Task: estimate the ML-DFT (r2SCAN) result for triclinic Ce1 Li2 Rb2 Se4 [P1̄, no. 2].
Answer: electronic band gap at the r2SCAN level without SOC 1.01 eV